Values estimated by a neural network for possibly hypothetical materials:

hexagonal Mo4Mn3 (P6/mmm, No. 191) by ML-r2SCAN => rigidity modulus 86 GPa
monoclinic La3Ba2As4 (P2_1/c, No. 14) by ML-r2SCAN+rVV10 => rigidity modulus 27.4 GPa